Estimates from a network trained on simulations for real and hypothetical materials

Formula & Space group & Case & Functional & Remark & (+1/0) defect level above the top of the valence band [eV] \\
\hline
cubic barium telluride BaTe & Fm-3m & tellurium self-interstitial & ML-DFT-HSE06 & further charges may be stable & 0.30 \\
rhombohedral cadmium aluminum oxide CdAl10O16 & R3m & tantalum atom occupying a cadmium lattice site & ML-r²SCAN with HSE06 band edges & further charges may be stable & 5.21 \\
orthorhombic strontium aluminum fluoride Sr3AlF9 & Pnma & fluorine self-interstitial & ML-DFT-HSE06 & further charges may be stable & 0.59 \\
orthorhombic ZnSiN2 & Pna2_1 & phosphorus atom occupying a silicon lattice site & ML-DD-RSH-CAM & further charges may be stable & 5.66 \\
RaFe2O6 & P-31m & K on Ra's site & ML-DD-RSH-CAM & further charges may be stable & 1.03 \\
triclinic gallium selenide GaSe2 & P1 & phosphorus atom occupying a selenium lattice site & ML-DD-RSH-CAM & further charges may be stable & 0.58 \\
orthorhombic SrF2 & - & fluorine self-interstitial & ML-r²SCAN with HSE06 band edges & further charges may be stable & 0.97 \\
rhombohedral BaGeF6 & R-3m & oxygen atom occupying a fluorine lattice site & ML-r²SCAN with HSE06 band edges & further charges may be stable & 1.41 \\
Ba4Ta6O19 & I23 & Cl on O's site & ML-DD-RSH-CAM & further charges may be stable & 4.65 \\
rhombohedral DyOF & - & hafnium atom occupying a dysprosium lattice site & ML-DFT-HSE06 & further charges may be stable; 4f levels left out & 5.83 \\
GeZr2O6 & C2/c & interstitial O & ML-DFT-HSE06 & further charges may be stable & 1.29 \\
cubic calcium bismuth nitride Ca3BiN & Pm-3m & interstitial hydrogen & ML-DFT-HSE06 & further charges may be stable & 0.99 \\
Mg3Se2S & Cc & S on Mg's site & ML-DFT-HSE06 & further charges may be stable & 0.95 \\
tetragonal GeP2 & P4_32_12 & phosphorus vacancy defect & ML-DD-RSH-CAM & further charges may be stable & 0.52 \\
orthorhombic cadmium nickel selenide CdNiSe2 & Pna2_1 & selenium self-interstitial & ML-DFT-HSE06 & further charges may be stable & 0.29 \\
triclinic ordered Hf0.75Zr0.25O2 & P-1 & vanadium atom occupying a zirconium lattice site & ML-DD-RSH-CAM & further charges may be stable & 1.77 \\
orthorhombic rubidium tantalum lanthanum oxide RbTaLa2O6 & Pmn2_1 & molybdenum atom occupying a tantalum lattice site & ML-r²SCAN with HSE06 band edges & further charges may be stable & 3.43 \\
monoclinic InBS3 & Cc & indium vacancy defect & ML-r²SCAN+rVV10 with HSE06 band edges & further charges may be stable & 0.64 \\
tetragonal ordered Mg0.5Cd0.5S & P4/mmm & magnesium-on-sulfur antisite defect & ML-DFT-HSE06 & further charges may be stable & 1.45 \\
trigonal ordered MoSe1.5S0.5 & P3m1 & interstitial hydrogen & ML-DFT-HSE06 & further charges may be stable & 1.06 \\
orthorhombic BaS2O6 & Cmce & oxygen vacancy defect & ML-DD-RSH-CAM & further charges may be stable & 3.26 \\
monoclinic scandium sulfide Sc2S3 & C2/m & fluorine atom occupying a sulfur lattice site & ML-r²SCAN with HSE06 band edges & further charges may be stable & 1.91 \\
cubic barium magnesium tungsten oxide Ba2MgWO6 & Fm-3m & antimony atom occupying a tungsten lattice site & ML-DFT-HSE06 & further charges may be stable & 0.34 \\
monoclinic yttrium bismuth sulfide YBiS3 & P2_1/m & hafnium atom occupying an yttrium lattice site & ML-DFT-HSE06 & further charges may be stable & 2.12 \\
orthorhombic strontium silicide SrSi2 & Pnma & silicon vacancy defect & ML-DD-RSH-CAM & further charges may be stable & 0.52 \\
rhombohedral potassium thallium oxide KTlO2 & R-3m & interstitial hydrogen & ML-DD-RSH-CAM & further charges may be stable & 2.98 \\
rhombohedral ordered MgI0.5Cl1.5 & R-3m & selenium atom occupying a chlorine lattice site & ML-DFT-HSE06 & further charges may be stable & 1.10 \\
monoclinic lanthanum vanadium oxide LaV3O9 & P2_1/m & molybdenum atom occupying a vanadium lattice site & ML-DFT-HSE06 & further charges may be stable & 3.18 \\
monoclinic magnesium vanadium oxide MgV2O6 & C2/m & vanadium self-interstitial & ML-DD-RSH-CAM & further charges may be stable & 3.22 \\
monoclinic lanthanum gallium nitride La2GaN3 & C2/c & zirconium atom occupying a lanthanum lattice site & ML-DFT-HSE06 & further charges may be stable & 2.52 \\
AgCd2AlO4 & I-42m & interstitial H & ML-DFT-HSE06 & further charges may be stable & 1.37 \\
cubic Mg6SiO8 & Fm-3m & magnesium self-interstitial & ML-DFT-HSE06 & further charges may be stable & 6.57 \\